Within ML-HSE, orthorhombic BaS3Sn(100) (space group Pnma) (from the bulk band edges) is found to have a valence band maximum below the vacuum level of 6.48 eV. orthorhombic CdF4Ni(110) (space group Cmmm) (from the bulk band edges) was studied in ML-r²SCAN+U, where its valence band maximum below the vacuum level equals 8.28 eV. Within ML-r²SCAN, rhombohedral AlN2Y(10-17) (space group R-3m) (from the bulk band edges) is found to have a valence band maximum below the vacuum level of 3.27 eV. Within ML-HSE, the (110) surface of SrY3HfN5 (space group P4/nmm) (from the bulk band edges) is found to have a valence band maximum below the vacuum level of 3.54 eV. Within ML-HSE, monoclinic AgInMg2S4(001) (space group P2_1) (from the bulk band edges) is found to have a valence band maximum below the vacuum level of 7.04 eV. Within ML-HSE, tetragonal BeSb2Si(001) (space group I-42d) (from the bulk band edges) is found to have a valence band maximum below the vacuum level of 4.93 eV. Within ML-HSE, monoclinic Mo2Na7Pr7S34Si8(10-1) (space group P2_1) (from the bulk band edges) (remark: 4f levels left out) is found to have a valence band maximum below the vacuum level of 5.46 eV. Within ML-r²SCAN, the (12-32) surface of WMoO6 (space group R3m) (from the bulk band edges) is found to have a valence band maximum below the vacuum level of 8.93 eV. Within ML-HSE, rhombohedral LiS2Y(01-12) (space group R-3m) (from the bulk band edges) is found to have a valence band maximum below the vacuum level of 6.35 eV. trigonal Mo2NaO8Sc(10-12) (space group P-3m1) (from the bulk band edges) was studied in ML-r²SCAN, where its valence band maximum below the vacuum level equals 8.28 eV. Within ML-HSE, orthorhombic Al2Os(101) (space group Pnnm) (from the bulk band edges) is found to have a valence band maximum below the vacuum level of 4.49 eV. Within ML-HSE, orthorhombic LiS4ScZr(103) (space group Imma) (from the bulk band edges) is found to have a valence band maximum below the vacuum level of 6.49 eV. Within ML-HSE, triclinic K2Mn(SO4)2·2H2O(011) (space group P-1) (from the bulk band edges) is found to have a valence band maximum below the vacuum level of 6.41 eV. wolframite-type zinc tungstate(110) (from the bulk band edges) was studied in ML-r²SCAN, where its valence band maximum below the vacuum level equals 8.46 eV. tetragonal EuGdO8V2(001) (space group I-4m2) (from the bulk band edges) was studied in ML-HSE, where its valence band maximum below the vacuum level equals 8.74 eV. Within ML-r²SCAN, hexagonal FeLa3O9W(10-10) (space group P6_3) (from the bulk band edges) is found to have a valence band maximum below the vacuum level of 5.92 eV. monoclinic As8Cd2Cl12Hg13(010) (space group P2_1/c) (from the bulk band edges) was studied in ML-HSE, where its valence band maximum below the vacuum level equals 6.36 eV. orthorhombic S3Sn(101) (space group P2_12_12) (from the bulk band edges) was studied in ML-r²SCAN+rVV10, where its valence band maximum below the vacuum level equals 5.60 eV. Within ML-r²SCAN+rVV10, orthorhombic Ca2GaS5Sc(010) (space group Cmc2_1) (from the bulk band edges) is found to have a valence band maximum below the vacuum level of 6.77 eV. Within ML-HSE, the (114) surface of Be5PoTe4 (space group I-4m2) (from the bulk band edges) is found to have a valence band maximum below the vacuum level of 5.30 eV. Within ML-r²SCAN, rhombohedral GeHgK2S4(11-23) (space group R3m) (from the bulk band edges) is found to have a valence band maximum below the vacuum level of 5.25 eV. monoclinic CuLaS3Zn(001) (space group P2_1/m) (from the bulk band edges) was studied in ML-r²SCAN, where its valence band maximum below the vacuum level equals 5.28 eV. Within ML-HSE, a (001) slab of tetragonal Sr2MgSi2O7 (strontium magnesium disilicate) (space group P-42_1m) (from the bulk band edges) is found to have a valence band maximum below the vacuum level of 4.03 eV. Within ML-HSE, the (10-12) surface of RbScCr2O8 (space group P-3m1) (from the bulk band edges) is found to have a valence band maximum below the vacuum level of 8.72 eV. orthorhombic Cu2GeS2Se2Zn(100) (space group Fmm2) (from the bulk band edges) was studied in ML-HSE, where its valence band maximum below the vacuum level equals 5.93 eV. The (8-3-52) surface of CaNiO3 (space group R-3) (from the bulk band edges) was studied in ML-HSE, where its valence band maximum below the vacuum level equals 7.10 eV. triclinic K2Mn(TeO4)2·2H2O(103) (space group P-1) (from the bulk band edges) was studied in ML-HSE, where its valence band maximum below the vacuum level equals 6.14 eV. Within ML-r²SCAN, a (100) slab of tetragonal BaClF (barium fluorochloride) (space group P4/nmm) (from the bulk band edges) is found to have a valence band maximum below the vacuum level of 6.60 eV. A (110) slab of tetragonal ZnF2 (zinc fluoride) (space group P4_2/mnm) (from the bulk band edges) was studied in ML-HSE, where its valence band maximum below the vacuum level equals 10.36 eV. Within ML-r²SCAN+rVV10, rhombohedral Bi14Po6Se6SnTe10(10-10) (space group R3) (from the bulk band edges) is found to have a valence band maximum below the vacuum level of 4.81 eV. monoclinic Ba2Hf3O8(10-1) (space group C2/m) (from the bulk band edges) was studied in ML-HSE, where its valence band maximum below the vacuum level equals 6.69 eV. Within ML-r²SCAN, monoclinic AsN50Ta29(11-1) (space group Cm) (from the bulk band edges) is found to have a valence band maximum below the vacuum level of 5.84 eV.